Estimates, from a fitted model

ML-estimated band gap [electronvolts]:
GaSb0.93As0.07 = 0.66
InGaZnS4 = 3.22
tetragonal BaCa₀.₀₄Sr₀.₉₆Mo₂O₈ (I4₁/a) = 4.54
GdBaSbS₃ = 1.89
YNbS4 = 1.64
V2S3O12 = 2.52
SnCe₂Te₅ = 0.40
Nd₀.₆La₀.₄SCl = 2.79
K3MoO4F = 4.66
Mn0.4Eu0.6Sb2S4 = 1.08
Ga₀.₉₉Si₀.₀₁Se = 2.13
CdHoRbTe₃ = 1.79
Cd₃Sb₁.₅P₀.₅ = 0.23
CuRbBr₃ = 1.73
ZrHg3S1.94Se0.06F6 = 3.58
Ag₂Cd₃Eu₂As₄ = 0.65
Ca3N0.92S0.06Sb0.8Ta0.2 = 1.08
Cs0.7Rb0.3SnI3 (Pnma) = 1.56
AgFe₂TlS₄ = 0.91
trigonal PdSe₀.₅₅S₁.₄₅ (P3̄m1) = 0.76
Bi₂Br₂SeO₁₁ = 3.79
Ba1.9Sr0.1CdTeO6 = 3.43
NiTiN2 = 0.96
orthorhombic PrScO₂.₈₅Se₀.₁₅ (Pnma) = 4.61